ML estimates for materials that may not exist:

ML-r2SCAN gives a (001) slab of BiGa$_{3}$O$_{6}$ [C2/c] a surface energy σ of 0.73 J m⁻².